Estimated by a model fitted to DFT

With ML-predicted DFT-HSE06, we obtain for the Cu–Be complex (Cu_i–Be_i) in monoclinic ZrO2 a binding energy (positive if they attract) (Fermi level at the conduction band's bottom) of 0.44 eV.
With ML-DFT-r2SCAN, we obtain for Se migration by the vacancy mechanism in MgO in Fm-3m (rock-salt, on O's site, paired with a vacancy of O, charge 0) a migration barrier of 4.91 eV.